Surrogate-model predictions

compound; method; remark; result
film of Al(001) on ZrN(110); ML-estimated r2SCAN+rVV10; this method has passed no lab check, and failed one on pairs that react; work of separation (WoS) 2.98 J m⁻²
LaPd3(111)/HfTe2(0001); ML-estimated r2SCAN+rVV10; -; work of interfacial separation 1.14 J m⁻²
Cmcm Hf3AlN(010) on P63/mmc V2AlC(10-10); ML-estimated r2SCAN+rVV10; -; work of interfacial separation 2.87 J m⁻²
cubic CdSe(100)/BaHCl(001); ML-estimated r2SCAN+rVV10; -; work of interfacial separation 0.55 J m⁻²
NbAs(001)/KErTe2(10-11); ML-estimated r2SCAN+rVV10; this method failed a lab check: work of separation; work of interfacial separation 1.13 J m⁻²
NbIr(101)/BaGeO3(001); ML-estimated r2SCAN+rVV10; this method failed a lab check: work of separation; work of interfacial separation 1.98 J m⁻²
Pt2B(0001)/Bi2Ir2O7(100); ML-estimated r2SCAN+rVV10; -; work of interfacial separation 1.55 J m⁻²
W2C(101)/cubic ZrO2(111); ML-estimated r2SCAN+rVV10; this method failed a lab check: work of separation; work of interfacial separation 1.98 J m⁻²
TiTc(100)/ZrGeO4(001); ML-estimated r2SCAN+rVV10; this method failed a lab check: work of separation; work of interfacial separation 1.85 J m⁻²
FeNi3(111)/tetragonal ZrO2(001); ML-estimated r2SCAN+rVV10; this method failed a lab check: work of separation; work of interfacial separation 1.65 J m⁻²
NiS(10-11)/SnF4(001); ML-estimated r2SCAN+rVV10; this method failed a lab check: work of separation; work of interfacial separation 0.28 J m⁻²
ZrRu(100)/rhombohedral CuAlO2(01-12); ML-estimated r2SCAN+rVV10; this method failed a lab check: work of separation; work of interfacial separation 2.18 J m⁻²
Sr2TiO4(001)/CdCl2(0001); ML-estimated r2SCAN+rVV10; -; work of interfacial separation 0.28 J m⁻²
film of La(001) on LaAlO3(11−20); ML-estimated r2SCAN+rVV10; this method failed a lab check: a work of adhesion's change between two substrates; work of separation (WoS) 1.43 J m⁻²
RuAl(110)/CuAu(110); ML-estimated r2SCAN+rVV10; -; work of interfacial separation 3.43 J m⁻²
Co2MnGa(111)/MgO2H2(0001); ML-estimated r2SCAN+rVV10; this method failed a lab check: work of separation; work of interfacial separation 0.62 J m⁻²
Pd(111)/AlNbO4(001); ML-estimated r2SCAN+rVV10; this method failed a lab check: work of separation; work of interfacial separation 0.94 J m⁻²
SrTl(100)/Pb(110); ML-estimated r2SCAN+rVV10; -; work of interfacial separation 1.36 J m⁻²
ScPt(110)/K3AuO(110); ML-estimated r2SCAN+rVV10; this method failed a lab check: work of separation; work of interfacial separation 1.21 J m⁻²
Cmcm HfGe2(010) on I4/mcm BaTe2(101); ML-estimated r2SCAN+rVV10; this method failed a lab check: work of separation; work of interfacial separation 1.24 J m⁻²
Na2PtO2(010)/RbHgF3(110); ML-estimated r2SCAN+rVV10; -; work of interfacial separation 1.26 J m⁻²
LaPt2(110)/Nb3Al2C(110); ML-estimated r2SCAN+rVV10; -; work of interfacial separation 3.59 J m⁻²
NbO(100)/V3B4(110); ML-estimated r2SCAN+rVV10; -; work of interfacial separation 5 J m⁻²
Sc5Si3(0001)/GaAs(111)A; ML-estimated r2SCAN+rVV10; this method failed a lab check: work of separation; work of interfacial separation 2.51 J m⁻²
Ru(10-10)/PdTe2(0001); ML-estimated r2SCAN+rVV10; -; work of interfacial separation 2.62 J m⁻²
Fd-3m HfMo2(100) on Fd-3m La2Sn2O7(100); ML-estimated r2SCAN+rVV10; this method failed a lab check: work of separation; work of interfacial separation 4.1 J m⁻²
Cmcm LaRh(001) on P63/mmc Zr(0001); ML-estimated r2SCAN+rVV10; -; work of interfacial separation 2.87 J m⁻²
tetragonal MoO2(001)/WB(001); ML-estimated r2SCAN+rVV10; -; work of interfacial separation 2.14 J m⁻²
AcH2(111)/InAs(111)A; ML-estimated r2SCAN+rVV10; this method failed a lab check: work of separation; work of interfacial separation 1.31 J m⁻²
Zr2Si(101)/AgGaSe2(110); ML-estimated r2SCAN+rVV10; this method failed a lab check: work of separation; work of interfacial separation 2.08 J m⁻²
HfO2(010) (Pbca)/Zr3GeO8(001); ML-estimated r2SCAN+rVV10; -; work of interfacial separation 3.38 J m⁻²
Pm-3n Mo3Si(100) on Pnma MoGe2(101); ML-estimated r2SCAN+rVV10; -; work of interfacial separation 3.88 J m⁻²